Please note that all values here are machine-learned estimates of the indicated method's results, not actual calculations or measurements. Some random noise has been added.

System: the arsenic-nickel pair (As_{Si}–Niᵢ) in hafnon (HfSiO₄); functional: estimated HSE06 hybrid DFT; binding energy (positive if they attract) (between neutral defects): 1.4 eV.
Property: E_bind (positive = bound) for neutral defects; system: the Au_Si–Wᵢ center in hafnon (hafnium silicate); estimated HSE06 hybrid DFT value: 7.4 eV.
We consider interstitial Na neighboring Cl at the S position in 2H-WS2, for which the estimated HSE06 hybrid DFT binding energy (positive if they attract) (between neutral defects) is 0.5 eV.
Using estimated HSE06 hybrid DFT, we find that the binding energy for neutral defects (isolated defects minus complex) for a vacancy of Sc next to interstitial Na in cubic Sc2O3 (Ia-3) is 7.05 eV.
We consider N on O's site next to Se on O's site in hexagonal La2O3 (P-3m1), for which the estimated HSE06 hybrid DFT pair binding energy for neutral defects (> 0 is attractive) is 0.3 eV.
For reference, the estimated HSE06 hybrid DFT binding energy (neutral pair relative to its separate neutral parts, positive if bound) for 1L-MoTe$_2$ containing an extra boron atom on the monolayer and strontium occupying one Te site as nearest neighbours is 0.1 eV.
